Calculated results with some random noise added

diamond-cubic germanium, divacancy (V$_{Ge}$–V$_{Ge}$) by approximate HSE (remark: v_Ge–v_Ge(0) may not be converged) => transition level above valence band (0/-2) 0.63 eV
ZrSiO4 (space group I41/amd), vacancy of O next to a vacancy of Zr by approximate HSE (remark: v_O–v_Zr(-4) may not be converged) => transition level above valence band (-2/-4) 4.33 eV
baddeleyite-type hafnia, substitutional Ca on the Hf site adjacent to a Cu interstitial defect (Ca$_{Hf}$–Cu$_{i}$) by approximate HSE => transition level above valence band (-1/-3) 5.71 eV
4H-silicon carbide, substitutional Cl on the C site (Cl$_{C}$) by approximate HSE => transition level above valence band (+2/+1) 2.37 eV
IGZO (space group P2/m, monoclinic), substitutional Li on the Zn site adjacent to substitutional Sn on the Ga site (Li$_{Zn}$–Sn$_{Ga}$), chemically ordered alloy by approximate HSE => transition level above valence band (+2/+1) -0.01 eV
calcium fluoride (space group Fm$\bar{3}$m, cubic), substitutional Y on the Ca site adjacent to a F interstitial (Y$_{Ca}$–F$_{i}$) by approximate HSE => transition level above valence band (+1/0) 1.1 eV
ordered Hf$_{0.5}$Zr$_{0.5}$O$_{2}$ (space group Pc, monoclinic), substitutional W on the Hf site adjacent to the Hf vacancy (W$_{Hf}$–V$_{Hf}$), chemically ordered alloy by approximate HSE (remark: the host may rearrange around W_Hf–v_Hf(+1); W_Hf–v_Hf can rearrange into a lower defect; a level of W_Hf–v_Hf may be missing) => transition level above valence band (+1/-2) 1.32 eV
diamond cubic silicon, C at a substitutional site adjacent to a C interstitial defect (C$_{Si}$–C$_{i}$) by approximate HSE (remark: at or just beyond a band edge in HSE06) => transition level above valence band (+1/0) -0.1 eV
boron nitride (space group F$\bar{4}$3m, cubic), substitutional C on the B site adjacent to substitutional S on the N site (C$_{B}$–S$_{N}$) by approximate HSE (remark: C_B–S_N(0) can rearrange into a lower defect; C_B–S_N can rearrange into a lower defect) => transition level above valence band (+1/0) 4.64 eV
cubic Y2O3 (space group Ia-3), N on O's site next to Si on Y's site by approximate HSE => transition level above valence band (+2/+1) 1.78 eV
α-quartz silica (space group P3$_{2}$21, trigonal), substitutional Hf on the Si site adjacent to a K interstitial defect (Hf$_{Si}$–K$_{i}$) by approximate HSE (remark: the host may rearrange around Hf_Si–K_i(-1)) => transition level above valence band (+1/-1) 6.2 eV
ZB gallium arsenide, substitutional C on the As site adjacent to substitutional Cu on the Ga site (C$_{As}$–Cu$_{Ga}$) by approximate HSE => transition level above valence band (-1/-2) 0.26 eV
alpha-Al2O3 (space group R-3c), Ge on Al's site next to interstitial H by approximate HSE => transition level above valence band (+2/0) 4.83 eV
wurtzite AlN (space group P63mc), Ga on Al's site next to a vacancy of N by approximate HSE (remark: at or just beyond a band edge in HSE06) => transition level above valence band (-2/-3) 5.84 eV
hexagonal lanthana (space group P$\bar{3}$m1, trigonal), substitutional Si on the La site adjacent to the O vacancy (Si$_{La}$–V$_{O}$) by approximate HSE => transition level above valence band (+3/+2) 3.52 eV
hafnium silicate (space group I4$_{1}$/amd, tetragonal), substitutional B on the Si site adjacent to substitutional La on the Hf site (B$_{Si}$–La$_{Hf}$) by approximate HSE => transition level above valence band (0/-1) 1.68 eV
bixbyite indium(III) oxide (space group Ia$\bar{3}$, cubic), substitutional Ga on the In site adjacent to substitutional Ga on the In site (Ga$_{In}$–Ga$_{In}$) by approximate HSE => transition level above valence band (+1/0) 0.65 eV
rock-salt magnesium oxide, substitutional Li on the Mg site adjacent to substitutional N on the O site (Li$_{Mg}$–N$_{O}$) by approximate HSE => transition level above valence band (-1/-2) 3.23 eV
monoclinic zirconium dioxide, substitutional Ge on the Zr site adjacent to substitutional Si on the Zr site (Ge$_{Zr}$–Si$_{Zr}$) by approximate HSE => transition level above valence band (0/-2) 4 eV
β-silicon nitride, Si antisite on the N site adjacent to a H interstitial defect (Si$_{N}$–H$_{i}$) by approximate HSE => transition level above valence band (+2/0) 1.64 eV
zinc-blende InP (space group F-43m), Cd on In's site next to Mg on In's site by approximate HSE (remark: the host may rearrange around Cd_In–Mg_In(0)) => transition level above valence band (0/-1) -0.44 eV